Rough figures, taken from calculations and perturbed at random.

The conduction band discontinuity ΔE_c (positive if higher in the second layer) for an InₓGa₁₋ₓAs (x = 0.5)/In₀.₅₆₂₅Al₀.₁₈₇₅Ga₀.₂₅As heterostructure, coherently strained to (001)-oriented InP, according to approximate HSE06+SOC, is 0.28 eV.
The predicted bulk-to-interface segregation energy ΔE_seg (Si₀.₇₅Ge₀.₂₅ bulk reference) for the Si₀.₇₅Ge₀.₂₅/Si(110) heterojunction with Ga on an interfacial Ge or Si site (1.19×10¹⁴ per cm²) (remark: the alloy is an ordered stand-in), using approximate r²SCAN, is about 0.1 eV.
When migration of the vanadium interstitial in α-quartz germanium dioxide (doubly positive, unpaired electrons: 3) is treated with approximate r²SCAN, the upper-bound estimate of the three-dimensional migration energy barrier is 1.50 eV.
Approximate r2SCAN+rVV10 with HSE06 band edges | the PtTe₂/PtSe₂ vdW heterojunction | conduction band discontinuity ΔE_c (positive if higher in the top layer) | about 0.1 eV
Approximate r²SCAN three-dimensional migration energy for the In–vacancy pair moving on the Ti sublattice in rock-salt titanium carbide (remark: The search reached its limit of time before it had tried every likely hop, so a lower path is likelier than usual; The C atoms round a vacancy of Ti can bond to each other in many ways, of which a search meets only some): 5.13 eV.
In this work, the 2D migration barrier in the (0 0 1) plane for Sb migration by the interstitial mechanism in SnO (P4/nmm, tetragonal, charge -1) at the approximate r²SCAN level is about 0.96 eV.
For a W atom occupying a Mo lattice site paired with a N atom occupying a S lattice site in 2H-molybdenum disulfide, approximate HSE06 gives the pairing energy (neutral defects, energy cost of separating the pair) as -0.27 eV.
The short answer is that the approximate r2SCAN (VASP, unrelaxed, k points: 4, spin orbit: False) segregation energy E_seg from the bulk for In substituting for Ge in plane 4 (site 3, 2 Ge and 2 Si neighbors) at the a-Ti₀.₅₀(Si,Ge)0.50/Si₀.₅Ge₀.₅ interface, sample 10 is about -0.30 eV.
The approximate HSE06 2D migration barrier in the (0 0 1) plane for migration of the Fe interstitial in wurtzite aluminum nitride (doubly positive) (remark: At the highest saddle the closed shell isn't the lowest electronic state; If the spin changes on the way, to 4 unpaired electrons, the barrier in r2SCAN could be as low as 1.30 eV; In HSE06 the form with 4 unpaired electrons is 0.10 eV lower, and its own barrier is 1.11 eV; If the spin changes on the way, to 2 unpaired electrons, the barrier in r2SCAN in the smaller cell could be as low as 1.97 eV) is about 3.38 eV.
For reference, the approximate r2SCAN+rVV10 with HSE06 band edges valence band discontinuity ΔE_v (positive if higher in the film) for I-42d ZnSnSb2(100) on P-4m2 AlGaAs2(001) [zincblende (100)] is 0.6 eV.
The value we adopt for the approximate r²SCAN intergranular segregation free energy of Ru in the Ag matrix (T = 450 K) is -0.29 eV.
For a system consisting of F on O's site next to F on O's site in wurtzite ZnO (P63mc), the approximate HSE06 pairing energy (neutral defects, energy cost of separating the pair) is about -0.34 eV.
